Neural-network predictions.

Calculations on hafnium antimonide (Hf5Sb3) [I4/mcm, #140] with ML-r2SCAN meta-GGA yield a Drude plasma energy ħΩ_p of 2.58 eV.